1. RbScO<sub>2</sub> (space group R-3m), interstitial Sc (Sc<sub>i</sub>), optimal growth conditions for forming the defect: ML-r2SCAN with HSE06 band edges (remark: further charges may be stable) defect formation energy with E<sub>F</sub> halfway between the VBM and CBM 4.2 eV
2. Mg<sub>2</sub>Cd<sub>3</sub>TeS<sub>4</sub> (space group I-4m2), F-on-S substitution (F<sub>S</sub>), optimal growth conditions for forming the defect: ML-r2SCAN+rVV10 with HSE06 band edges (remark: further charges may be stable) defect formation energy with E<sub>F</sub> halfway between the VBM and CBM 1.4 eV
3. CuSi<sub>2</sub>P<sub>3</sub> (space group Cc), Y-on-Cu substitution (Y<sub>Cu</sub>), optimal growth conditions for forming the defect: ML-r2SCAN with HSE06 band edges (remark: further charges may be stable) defect formation energy with E<sub>F</sub> halfway between the VBM and CBM 3.5 eV
4. La3BeScS7 (space group P63), Be vacancy, in the growth that favours it most: ML-r2SCAN with HSE06 band edges (remark: further charges may be stable) defect formation energy with E<sub>F</sub> halfway between the VBM and CBM 0.9 eV
5. copper germanium sulfide (space group Cc), Cu-on-Ge antisite defect (Cu<sub>Ge</sub>), optimal growth conditions for forming the defect: ML-r2SCAN with HSE06 band edges (remark: further charges may be stable) defect formation energy with E<sub>F</sub> halfway between the VBM and CBM 1.2 eV
6. strontium orthosilicate (space group P2<sub>1</sub>/c), In-on-Si substitution (In<sub>Si</sub>), optimal growth conditions for forming the defect: ML-r2SCAN with HSE06 band edges (remark: further charges may be stable) defect formation energy with E<sub>F</sub> halfway between the VBM and CBM 0.8 eV
7. SrZr<sub>4</sub>(NbO<sub>4</sub>)<sub>6</sub> (space group R-3), K interstitial (K<sub>i</sub>), optimal growth conditions for forming the defect: ML-r2SCAN with HSE06 band edges (remark: further charges may be stable) defect formation energy with E<sub>F</sub> halfway between the VBM and CBM 0.0 eV
8. MgSnAsP (space group I212121), interstitial Na: an ML model of the study of a defect (r2SCAN+rVV10, against HSE06's band edges) (remark: further charges may be stable) defect formation energy for a midgap Fermi level, minimized over the allowed atomic chemical potentials 0.9 eV